Task: estimate the ML-r2SCAN result for MgCaSi$_2$P$_4$ (I$\bar{4}$, no. 82).
Answer: E$_b$ (hole polaron) 25 meV